Crystal & Space group & Theory & Incompressibility K [GPa] \\
\hline
tetragonal ZrTi$_{2}$Bi & P4$_{2}$/mmc, tetragonal & ML-r²SCAN & 101 \\
tetragonal MgCrPd$_{2}$ & P4/mmm, tetragonal & ML-r²SCAN & 118 \\
Ac5CSe4 & I4/m & ML-r²SCAN & 64 \\
Sr6W2Au & P-31m & ML-r²SCAN & 24 \\
rhombohedral NaCeTi$_{4}$O$_{9}$ & R$\bar{3}$, rhombohedral & ML-r²SCAN+U & 161 \\
tetragonal La$_{2}$NiIr$_{3}$Si$_{4}$ & P$\bar{4}$m2, tetragonal & ML-r²SCAN & 160 \\
cubic Cs$_{9}$In$_{4}$O$_{3}$ & I23, cubic & ML-r²SCAN & 11 \\
tetragonal Ag$_{5}$AuF$_{8}$ & I$\bar{4}$, tetragonal & ML-r²SCAN & 50 \\
orthorhombic La$_{2}$MgIr$_{2}$ & Immm, orthorhombic & ML-r²SCAN & 90 \\
tetragonal Ti$_{2}$Pd$_{3}$ScNb$_{4}$ & P$\bar{4}$m2, tetragonal & ML-r²SCAN & 157 \\
Y3Ag2Mg4 & C2/m & ML-r²SCAN & 50 \\
hexagonal Y$_{3}$Ru$_{2}$NiIn$_{3}$ & P$\bar{6}$2m, hexagonal & ML-r²SCAN & 102 \\
monoclinic Sr$_{2}$RuSc$_{2}$ & C2/m, monoclinic & ML-r²SCAN & 28 \\
Zr10Ta2Si9Ni4 & P3m1 & ML-r²SCAN & 157 \\
tetragonal Ca$_{5}$Cu$_{2}$Tl & I4/mcm, tetragonal & ML-r²SCAN & 32 \\
Ba3Al2Fe2Ni2Ge2 & Imm2 & ML-r²SCAN & 43 \\